Surrogate-model predictions for possibly hypothetical materials (not calculations):

CdS(0001) with a ReB₂ overlayer by ML-r2SCAN with HSE06 band edges (remark: this method failed a lab check) -> ΦBn -0.29 eV